Within ML-r²SCAN, the (101̄7) face of MoSc₆O₁₂ (No. 148) (from the bulk band edges) is found to have a VBM depth below vacuum of 6.97 eV.

The (100) face of C₂H₂F₃KO₄Se (No. 14) (from the bulk band edges) was studied in ML-HSE, where its VBM depth below vacuum equals 8.10 eV.

Within ML-r²SCAN, the (001) face of TmOCl (No. 129) (from the bulk band edges) (remark: 4f levels left out) is found to have a VBM depth below vacuum of 7.87 eV.

The (111) face of V₂GdK₃O₈ (No. 11) (from the bulk band edges) was studied in ML-HSE, where its VBM depth below vacuum equals 6.65 eV.

Within ML-HSE, the (0001) face of Sr₈As₂Te₅ (No. 166) (from the bulk band edges) is found to have a VBM depth below vacuum of 3.60 eV.

The (101) face of MnSrBaTe₃ (No. 62) (from the bulk band edges) was studied in ML-r2SCAN+rVV10, where its VBM depth below vacuum equals 5.41 eV.

The (101̄0) face of GdLuO₃ (No. 194) (from the bulk band edges) was studied in ML-r²SCAN, where its VBM depth below vacuum equals 5.32 eV.

Within ML-HSE, the (210) face of AlIn₃Sb₄ (No. 215) (from the bulk band edges) is found to have a VBM depth below vacuum of 4.74 eV.

The (103) face of GaFe₄Ti₂As (No. 123) (from the bulk band edges) was studied in ML-HSE, where its VBM depth below vacuum equals 4.43 eV.

The (101) surface of BaWO4 (I41/a) (from the bulk band edges) was studied in ML-r²SCAN, where its VBM depth below vacuum equals 5.97 eV.

Within ML-r²SCAN, the (11-2) surface of TiTeO5 (C2/c) (from the bulk band edges) is found to have a VBM depth below vacuum of 7.99 eV.

Within ML-r²SCAN, the (010) surface of KTl3Sn2F8 (Cc) (from the bulk band edges) is found to have a VBM depth below vacuum of 5.47 eV.

Within ML-HSE, the (100) face of GaBi₃O₆ (No. 36) (from the bulk band edges) is found to have a VBM depth below vacuum of 6.00 eV.

The (100) surface of Rb2Mg3Mn2P2O11 (C2) (from the bulk band edges) was studied in ML-r2SCAN+U, where its VBM depth below vacuum equals 4.35 eV.

The (112) face of MoSc₂O₆ (No. 142) (from the bulk band edges) was studied in ML-r²SCAN, where its VBM depth below vacuum equals 7.10 eV.

The (101) surface of NbInNi3Ge6F24 (C2/c) (from the bulk band edges) was studied in ML-r²SCAN, where its VBM depth below vacuum equals 6.75 eV.

The (102) surface of MgHgZn2Se4 (I-42m) (from the bulk band edges) was studied in ML-HSE, where its VBM depth below vacuum equals 6.31 eV.

Within ML-HSE, the (011) face of AgCeSrSeS₂ (No. 63) (from the bulk band edges) is found to have a VBM depth below vacuum of 5.84 eV.

The (100) surface of CuCa9O10 (C2/m) (from the bulk band edges) was studied in ML-r²SCAN, where its VBM depth below vacuum equals 3.67 eV.

The (201) face of C₈H₆CaO₅ (No. 14) (from the bulk band edges) was studied in ML-HSE, where its VBM depth below vacuum equals 6.94 eV.

The (101) face of VPbO₃Cl (No. 62) (from the bulk band edges) was studied in ML-HSE, where its VBM depth below vacuum equals 8.15 eV.

The (100) face of VMn₃O₆ (No. 36) (from the bulk band edges) was studied in ML-r2SCAN+U, where its VBM depth below vacuum equals 5.22 eV.

The (111) face of ZnY₂S₄ (No. 227) (from the bulk band edges) was studied in ML-r2SCAN+rVV10, where its VBM depth below vacuum equals 4.72 eV.

Within ML-r²SCAN, the (310) face of InPO₄ (No. 34) (from the bulk band edges) is found to have a VBM depth below vacuum of 8.52 eV.